Output of a DFT surrogate for real and hypothetical materials (not calculations):

With ML-HSE06 + spin-orbit coupling, we obtain for the interface of Ge$_{0.90625}$Si$_{0.09375}$ with Ge$_{0.34375}$Si$_{0.65625}$, strained to Ge (110) (remark: this method failed a lab check) a hole barrier from the first layer into the second of 0.33 eV. Calculations on SrKScSe2S in Cmcm (at 300 K) with ML-r2SCAN yield an isotopically pure lattice thermal conductivity of 2.03 W/(m K). With ML-r2SCAN, we obtain for orthorhombic Mg$_{3}$BaTe$_{2}$O$_{2}$ in #65 a hole mass of 0.63 m_e. Calculations on monoclinic PaCa$_{5}$N$_{5}$ in #12 with ML-r2SCAN yield a hole mass of 1.31 m_e. Calculations on the (001) orthorhombic WTaZr$_{4}$C$_{2}$N$_{2}$ surface in #51 with ML-r2SCAN yield a work function of 2.30 eV. Calculations on BeIn2GeO6 in R3 with ML-r2SCAN yield an estimated band gap of 2.73 eV. With ML-r2SCAN, we obtain for GeC in P63mc (temperature: 300) a mean lattice thermal conductivity with one isotope of each element at 300 K by the Boltzmann equation in r2SCAN of 315 W/(m K). Calculations on Nb$_{\mathrm{Zr}}$ in tetragonal ordered Hf$_{0.25}$Zr$_{0.75}$O$_{2}$ in #121 with ML-r²SCAN with HSE06 band edges (remark: further charges may be stable) yield a transition level above valence band (+1/0) of 4.03 eV. With ML-r²SCAN+rVV10, we obtain for the (33-1) surface of TlAgCd2Se4 in Cm a surface energy of 0.41 J/m². Calculations on Li$_{\mathrm{Sr}}$ in orthorhombic SrBa$_{2}$O$_{3}$ in #71 with ML-DD-RSH-CAM (remark: further charges may be stable) yield a transition level above valence band (0/-1) of 1.52 eV. With ML-r²SCAN+rVV10, we obtain for tetragonal Ba$_{4}$Sb$_{2}$O in #139 (remark: without LO-TO splitting) a highest zone-center phonon frequency of 240 cm⁻¹. With ML-r2SCAN, we obtain for LaPd3 on AlSb(110) an interface energy of -0.18 J/m².